# Predictions of a model fitted to DFT

Q: What does ML-DFT (r2SCAN) give for a neutral strontium monovacancy (V_Sr) in Au2SrMg2 [#139] (Sr-rich)?
A: The formation energy is 2.58 eV.

Task: estimate the ML-r²SCAN+rVV10 result for the (100) surface of Ag2Po3 [Fdd2].
Answer: work function 4.53 eV

Q: What does ML-r²SCAN+rVV10 give for a-(HfO2)0.86(CaO)0.09(ZrO2)0.05 (remark: a learned potential made the glass)?
A: The formation energy is -3.72 eV/atom.

Q: What does an ML model of a dielectric-dependent hybrid with spin–orbit coupling give for BiLuO3/Sr0.5Pb0.5TiO3 on NdScO3(001) (remark: this method failed a lab check)?
A: The electron barrier from the first layer into the second is -1.11 eV.

Q: What does ML-r²SCAN+rVV10 with HSE06 band edges give for the C2/c Nb2O5(100)/Pnma CaTiO3(010) heterojunction?
A: The valence offset (film less substrate) is -0.04 eV.

Task: estimate the ML-DFT (r2SCAN) result for Ru alloyed with Tl (T = 400 K).
Answer: free energy of segregation to grain boundaries -0.99 eV

Q: What does ML-DFT (r2SCAN) give for crystalline MnN deposited on a-HfO2 (remark: a learned potential made the glass; this method failed a lab check)?
A: The effective work function is 4.25 eV.

Task: estimate the ML-DFT (r2SCAN) result for the Pd–Sb exchange defect in PdGeSb [#198] (charge: 0).
Answer: energy to exchange two nearby atoms 1.95 eV